Estimated by a model fitted to DFT

HfO2 (space group Pca21), Se on O's site next to Zr on Hf's site by ML-estimated DFT-HSE06 → association energy (positive means attraction) for Se(O)[2+] + Zr(Hf)[0] → (Se(O)–Zr(Hf))[2+] 0.06 eV